At the ML-r²SCAN level, Al12MoWO24 [P63/mmc] shows a shear modulus of 122 GPa. According to ML-r2SCAN+rVV10 with HSE06 band edges, a titanium substitutional on tantalum (TiTa) in Ag₃TaTe₄ [P4̄3m] (in the growth that favours it most) (remark: further charges may be stable) has a formation energy with the Fermi level at midgap of -0.09 eV.